β-Ga<sub>1.25</sub>Al<sub>0.75</sub>O<sub>3</sub>/β-Ga<sub>0.75</sub>Al<sub>1.25</sub>O<sub>3</sub> heterojunction (substrate: β-In<sub>0.25</sub>Ga<sub>1.75</sub>O<sub>3</sub>(010)) by an ML model of a dielectric-dependent hybrid + spin-orbit coupling (remark: this method failed a lab check) -> barrier height for electrons going from β-Al<sub>0.75</sub>Ga<sub>1.25</sub>O<sub>3</sub> to β-Al<sub>1.25</sub>Ga<sub>0.75</sub>O<sub>3</sub> 0.5 eV
β-AlGa<sub>0.5</sub>In<sub>0.5</sub>O<sub>3</sub>/β-Ga<sub>1.25</sub>Al<sub>0.75</sub>O<sub>3</sub> heterojunction (substrate: β-Al<sub>1.25</sub>In<sub>0.25</sub>Ga<sub>0.5</sub>O<sub>3</sub>(001)) by an ML model of a dielectric-dependent hybrid + spin-orbit coupling (remark: this method failed a lab check) -> barrier height for electrons going from β-AlIn<sub>0.5</sub>Ga<sub>0.5</sub>O<sub>3</sub> to β-Al<sub>0.75</sub>Ga<sub>1.25</sub>O<sub>3</sub> 0.6 eV
SrZrO<sub>3</sub>/NaSbO<sub>3</sub> heterojunction (substrate: SrSnO<sub>3</sub>(001)) by an ML model of a dielectric-dependent hybrid + spin-orbit coupling (remark: this method failed a lab check) -> barrier height for electrons going from SrZrO<sub>3</sub> to NaSbO<sub>3</sub> -3.3 eV
PbTiO<sub>3</sub>/AgNb<sub>0.5</sub>Ta<sub>0.5</sub>O<sub>3</sub> heterojunction (substrate: AgTa<sub>0.25</sub>Nb<sub>0.75</sub>O<sub>3</sub>(001)) by an ML model of a dielectric-dependent hybrid + spin-orbit coupling (remark: this method failed a lab check) -> barrier height for electrons going from PbTiO<sub>3</sub> to AgTa<sub>0.5</sub>Nb<sub>0.5</sub>O<sub>3</sub> -0.1 eV